A fitted model's guesses for real and hypothetical materials (not first-principles results):

Formula	Theory	Remark	Work of separation W_sep [J/m²]
Pm-3m Fe4N(110) on I4/mcm Hf2Si(101)	ML-r2SCAN+rVV10	this method failed a lab check	4.35
Fm-3m LaS(100)/C2/m TiO(001) interface	ML-r2SCAN+rVV10	this method failed a lab check	1.40
I4/mmm HfH2(112) on Pnnm CaBr2(010)	ML-r2SCAN+rVV10	this method failed a lab check	0.60
P21/c LaVO4(010) on P63mc GaN(0001)A, fit 2	ML-r2SCAN+rVV10	this method failed a lab check	1.87
I4/mmm Ba2SnO4(001)/P4_2/mcm AgTaF6(001) interface	ML-r2SCAN+rVV10	this method failed a lab check	1.05
P2_1/m TaSe3(001)/P-4m2 AlInP2(112) [zincblende (110)] interface	ML-r2SCAN+rVV10	this method failed a lab check	0.40
I4_1/amd Sn(100)/P-3m1 CaZn2P2(0001) interface	ML-r2SCAN+rVV10	this method failed a lab check	0.70
Fm-3m ScSe(100) on I222 Ag2BaSnS4(100)	ML-r2SCAN+rVV10	this method failed a lab check	0.79
P-3m1 PtSe2(0001)/Fm-3m HoAs(100) interface	ML-r2SCAN+rVV10	this method failed a lab check	0.58
P-3m1 BaMg2P2(10-11)/P-3m1 MgI2(0001) interface	ML-r2SCAN+rVV10	this method failed a lab check	0.25
Fm-3m Na2S(110)/Fm-3m Ba2MgWO6(110) interface	ML-r2SCAN+rVV10	this method failed a lab check	0.83
Fm-3m Pt(111)/I-4 Cu2ZnSnS4(100) interface	ML-r2SCAN+rVV10	this method failed a lab check	2.20
Fm-3m NaBr(100)/Fm-3m Cu(100) interface	ML-r2SCAN+rVV10	this method failed a lab check	0.61
Fm-3m KBr(100)/F-43m BeTe(110) interface	ML-r2SCAN+rVV10	this method failed a lab check	0.12
Fm-3m Cu(111) on Fm-3m NbC(100)	ML-r2SCAN+rVV10	this method failed a lab check	2.33
F-43m CdTe(111)A/F-43m ZrCoBi(110) interface	ML-r2SCAN+rVV10	this method failed a lab check	1.33
Pbam PbZrO3(001) on Fm-3m SrS(100), fit 2	ML-r2SCAN+rVV10	this method failed a lab check	1.36
Pm-3m ZrRu(110)/I4_1/amd YPO4(110) interface	ML-r2SCAN+rVV10	this method failed a lab check	1.42
F-43m SiC(110) on Immm K2PtS2(013)	ML-r2SCAN+rVV10	this method failed a lab check	0.98
Fm-3m Cu(111)/R-3m NaRhO2(10-14) interface	ML-r2SCAN+rVV10	this method failed a lab check	1.70
P6_3mc ZnO(10-10)/P6_3/mcm Ti5Si3(0001) interface	ML-r2SCAN+rVV10	this method failed a lab check	3.11
Im-3m Li(111)/P6_3mc CdS(0001)B interface	ML-r2SCAN+rVV10	this method failed a lab check	1.95
I4_1/amd ZrSiO4(100)/I4/mmm Sr2ZnN2(001) interface	ML-r2SCAN+rVV10	this method failed a lab check	0.82
P-31m Li2ZrF6(10-11) on Pca21 ZrO2(100), fit 2	ML-r2SCAN+rVV10	this method failed a lab check	1.31